Values estimated by a neural network.

Calculations on Sc₃Li₂RbO₆ (P1̄) with ML-r2SCAN yield a high-frequency dielectric constant of 3.67.

Calculations on Bi₃Na₄ (Immm) with ML-r2SCAN yield a predicted band gap of 0.00 eV.

Calculations on SnGaAlCdN₄ (0 1 0) (Pc) with ML-r2SCAN+rVV10 yield a surface energy γ of 1.87 J m-2.

With ML-r2SCAN+U+rVV10, we obtain for SnNi₅F₁₂ (I4₁md) (remark: without LO-TO splitting) a highest optical phonon frequency at Γ of 515 cm^-1.

With ML-r2SCAN, we obtain for AgSr₂As₄Te₃ (P4̄m2) a plasma energy ħω_p of 4.12 eV.

With ML-r2SCAN+rVV10, we obtain for Ta₀.₆₈Ge₀.₂₆Al₀.₀₆O₂.₃₁ glass (remark: a learned potential made the glass) a Young's modulus E of 83 GPa.

With ML-r2SCAN, we obtain for TiGdCo3Si2As (P4/nmm) a K0 of 148 GPa.

With ML-r2SCAN with HSE06's shift, we obtain for amorphous Sn11Se89 (remark: a learned potential made the glass; this method failed a lab check) a predicted Tauc gap energy ET of 1.35 eV.

Calculations on AuI₇ (0 1 0) (P1̄) with ML-r2SCAN+rVV10 yield an ionisation energy of 6.01 eV.

Calculations on the GaAs/AlAs₀.₀₆₂₅Sb₀.₉₃₇₅ interface grown on GaSb(001) with ML-HSE06 with spin–orbit coupling (remark: this method failed a lab check) yield a conduction-band offset (AlAs₀.₀₆₂₅Sb₀.₉₃₇₅ minus GaAs) of 1.20 eV.

With ML-r2SCAN, we obtain for Ti₃PtIr₂Zr₃ (P6̄2m) a plasma energy ħω_p of 2.93 eV.

Calculations on Pu₂CaF₇ (R3̄m) with ML-r2SCAN+U yield a plasma energy ħω_p of 0.39 eV.